These calculated values have been blurred a little, so none is exact

approximate HSE06 run on hafnium oxide (HfO2) (Pca2_1, no. 29), complex of F on the O site and a vacancy on the O sublattice finished: transition level above valence band (+2/+1) = 3.72 eV
approximate HSE06 run on alpha-gallium nitride, N interstitial finished: transition level above valence band (0/-1) = 2.86 eV
approximate HSE06 run on 4H-SiC (P63mc), B on Si's site next to Sc on Si's site finished: binding energy (positive if they attract) (between neutral defects) = 0.34 eV